Machine-learning estimates, not calculations

## zinc-blende GaAs, S–vacancy pair moving on the As sublattice, neutral charge state
ML-estimated HSE06 results
migration barrier: 2.57 eV

## zinc-blende InP, Ge substitutional on In complexed with a C interstitial
ML-estimated HSE06 results
binding energy (positive if they attract) (Ge_In(+1) + C_i(+2) → Ge_In–C_i(+3)): -0.36 eV

## 2H-WSe2, Li substitutional on W complexed with a Ti substitutional on W
ML-HSE06 results
remark: shallow levels aren't counted
transition level above valence band (-2/-3): 1.23 eV

## monoclinic InGaZnO4 (No. 10), Sn substitutional on Ga complexed with a Ta substitutional on Ga, modeled as an ordered alloy
ML-estimated HSE06 results
remark: shallow levels aren't counted
transition level above valence band (+2/+1): 2.96 eV

## alpha-SnO, Ba substitutional on Sn complexed with a Cd substitutional on Sn
ML-predicted HSE06 results
remark: shallow levels aren't counted
transition level above valence band (+1/0): 0.04 eV

## baddeleyite-type HfO2, I substitutional on O complexed with the O vacancy
surrogate HSE06 results
binding energy (positive if they attract) (I_O(-1) + v_O(-2) → I_O–v_O(-3)): 1.33 eV

## diamond-cubic Ge (Fd-3m), Sb on Ge's site next to interstitial C
ML-estimated HSE06 results
remark: shallow levels aren't counted
transition level above valence band (+1/0): 0.43 eV

## 3C-SiC (No. 216), Cl substitutional on C complexed with a Ti substitutional on Si
ML-estimated HSE06 results
binding energy (positive if they attract) (Cl_C(+1) + Ti_Si(0) → Cl_C–Ti_Si(+1)): 0.92 eV

## HfSiO4 (I41/amd), B on Hf's site next to Ta on Si's site
ML-estimated HSE06 results
binding energy (positive if they attract) (between neutral defects): 5.87 eV

## tetragonal GeO2, Ta substitutional on Ge complexed with a H interstitial
estimated HSE06 results
binding energy (positive if they attract) (Ta_Ge(+1) + H_i(+1) → Ta_Ge–H_i(+2)): -0.3 eV

## hexagonal La2O3 (P-3m1), Al on La's site next to P on La's site
ML-predicted HSE06 results
remark: shallow levels aren't counted
transition level above valence band (-3/-4): 4.87 eV

## zinc-blende GaP (No. 216), As substitutional on P complexed with a Cd substitutional on Ga
ML-estimated HSE06 results
binding energy (positive if they attract) (As_P(0) + Cd_Ga(-1) + h⁺ → As_P–Cd_Ga(0)): 0.12 eV

## wurtzite AlN (No. 186), As substitutional on N complexed with a Fe substitutional on Al
ML-predicted HSE06 results
binding energy (positive if they attract) (between neutral defects): 0.54 eV

## zinc-blende CdTe (F-43m), Li on Cd's site next to Si on Te's site
ML-HSE06 results
binding energy (positive if they attract) (Li_Cd(-1) + Si_Te(+2) → Li_Cd–Si_Te(+1)): 0.9 eV

## alpha-quartz SiO2, Na substitutional on Si complexed with the O vacancy
estimated HSE06 results
binding energy (positive if they attract) (Na_Si(-3) + v_O(0) → Na_Si–v_O(-3)): 1.21 eV

## beta-Si3N4, C substitutional on N complexed with a C substitutional on Si
ML-estimated HSE06 results
binding energy (positive if they attract) (C_N(+1) + C_Si(+1) → C_N–C_Si(+2)): 2.22 eV

## sapphire (Al2O3), Sn substitutional on Al complexed with the O vacancy
ML-predicted HSE06 results
remark: shallow levels aren't counted
transition level above valence band (0/-1): 6.2 eV

## zinc-blende ZnSe (F-43m), interstitial N next to interstitial Na
ML-HSE06 results
remark: shallow levels aren't counted
transition level above valence band (+2/+1): 0.12 eV

## CuAu-I ordered InGaAs2 (P-4m2), Mg on In's site next to Y on In's site, an ordered alloy
ML-HSE06 results
binding energy (positive if they attract) (Mg_In(-1) + Y_In(0) → Mg_In–Y_In(-1)): -0.02 eV

## β-Ga2O3, He_i diffusion, neutral charge state
estimated r2SCAN results
migration barrier: 0.56 eV

## monoclinic ordered Hf0.5Zr0.5O2 (No. 7), Ag substitutional on Hf complexed with a F substitutional on O, modeled as an ordered alloy
ML-HSE06 results
binding energy (positive if they attract) (Ag_Hf(-2) + F_O(+1) → Ag_Hf–F_O(-1)): 0.9 eV

## h-BN (P63/mmc), Ti on B's site next to Ti on B's site
ML-HSE06 results
binding energy (positive if they attract) (between neutral defects): 0.98 eV

## wurtzite GaN (No. 186), Be substitutional on Ga complexed with a Ta substitutional on Ga
ML-HSE06 results
binding energy (positive if they attract) (Fermi level at the valence band's top): 0.68 eV

## wurtzite ZnO, Be substitutional on Zn complexed with a H interstitial
estimated HSE06 results
binding energy (positive if they attract) (Be_Zn(0) + H_i(+1) → Be_Zn–H_i(+1)): 0.42 eV